Surrogate-model predictions

crystal & functional & interfacial work of separation [J m⁻²] \\
\hline
Cmcm ScGe2(021) on Fm-3m Ag(111) & surrogate r²SCAN+rVV10 & 1.88 \\